Formula & Symmetry & Case & Theory & Remark & Result \\
\hline
DyPt6Al4 & P-6m2 & - & ML-DFT-r2SCAN & - & ΔH_f -1.13 eV per atom \\
body-centered cubic Mo & - & dilute Hf dopant & ML-DFT-r2SCAN & - & enthalpy of dissolution of the solute from its elemental form -0.46 eV \\
non-crystalline Hf16.9Ta9.2Ge5.7O68.2 & - & - & ML-DFT-r2SCAN & a learned potential made the glass & static dielectric constant 16.0 \\
Al3Ru/a-Al2O3 interface & - & - & ML-DFT-r2SCAN & a learned potential made the glass; this method failed a lab check & effective workfunction Φ_eff 3.63 eV \\
bilayer of PtOCl2 & - & - & ML-r2SCAN+rVV10 & this method failed a lab check & work of separation 0.248 J m-2 \\
ZnMo2O6 & P2_1/c & - & ML-DFT-r2SCAN & - & predicted band gap 0.36 eV \\
KRbCdO2 & C2/c & - & ML-DFT-HSE06 & - & predicted band gap 2.57 eV \\
Zr2TiO6 & I4_1/amd & - & ML-r2SCANh & - & high-frequency dielectric constant 4.37 \\